Machine-learning estimates, not calculations

formula  functional  remark  result
Ti(0001) on Zr-ended Zr2SnC(0001) (211 MAX structure)  ML-estimated r2SCAN+rVV10  this method has passed no lab check, and failed one on pairs that react  separation work 3.91 J m⁻²
KLaO$_2$ (0001) [R-3m] on ZnS (111)B [F-43m]  ML-estimated r2SCAN+rVV10  -  ideal work of separation (W$_{sep}$) 1.03 J m⁻²
Nb$_3$Ge (111) [Pm-3n] on Ge (111) [Fd-3m]  ML-estimated r2SCAN+rVV10  this method failed a lab check: work of separation  ideal work of separation (W$_{sep}$) 3.14 J m⁻²
PbI$_2$ (0001) [P6$_3$mc] on BaS (100) [Fm-3m]  ML-estimated r2SCAN+rVV10  -  ideal work of separation (W$_{sep}$) 0.25 J m⁻²